Surrogate-model predictions

| compound | symmetry | system | functional | remark | result |
|---|---|---|---|---|---|
| monoclinic ZrO2 | - | Ca on Zr's site next to interstitial Li | ML-HSE06 | shallow levels aren't counted | transition level above valence band (+1/-1) 1.08 eV |
| monoclinic HfO2 | P21/c | F on O's site next to interstitial Na | ML-HSE06 | - | binding energy (positive if they attract) (between neutral defects) 0.7 eV |
| SiC | F-43m | vacancy-assisted Bi on Si sites (with V_Si), q = +3, 3C | estimated r2SCAN | - | kinetic barrier to long-range diffusion 6.56 eV |
| silicon | - | single Li interstitial as a nearest neighbour of one As atom in place of a host Si atom | estimated HSE06 | - | charge-neutral pair binding energy 0.04 eV |
| theta-Al2O3 | C2/m | aluminum interstitial beside selenium substituting for oxygen | surrogate HSE06 | - | binding energy of the +3 complex 0.5 eV |
| wurtzite GaN | - | substitutional arsenic on the gallium sublattice paired with oxygen at a nitrogen site | ML-HSE06 | - | reaction energy gain for As_Ga(0) + O_N(+1) + 2 e⁻ → As_Ga–O_N(-1) 0.98 eV |
| rutile TiO2 | - | interstitial Be atom directly beside a vacancy on the Ti sublattice | surrogate HSE06 | shallow levels aren't counted | thermodynamic +2/-2 level above the valence band 0.93 eV |
| zinc-blende GaAs | F-43m | Be_Ga-Cl_i complex | estimated HSE06 | - | fixed-charge binding energy (q = -2) 0 eV |